Predictions of a model fitted to DFT for possibly hypothetical materials:

When K2Y2TeS6 (C2/m) is calculated with ML-r2SCAN, the hole eff. mass is 2.02 m_0. We ran ML-r2SCAN on the sodium bismuth cadmium fluoride NaBiCd2F8 (I4/mmm) and found that its hole eff. mass is 3.18 m_0. We ran ML-r2SCAN on GaAuTh2N4 (Cmcm) and found that its hole eff. mass is 1.00 m_0. We ran ML-r2SCAN on LiYMgWN4 (P21/c) and found that its hole eff. mass is 2.14 m_0. When SiAs3Ir3O11 (Cc) is calculated with ML-r²SCAN+rVV10, the hole eff. mass is 2.60 m_0. When FeTe3O7N (P2_1/c) is calculated with ML-r²SCAN+U, the hole eff. mass is 4.3 m_0. We ran ML-r2SCAN on Rb2Pb(VO4)2 (Im-3m) and found that its hole eff. mass is 4.0 m_0. We ran ML-r2SCAN on NaSbCdH6 (F-43m) and found that its hole eff. mass is 0.87 m_0.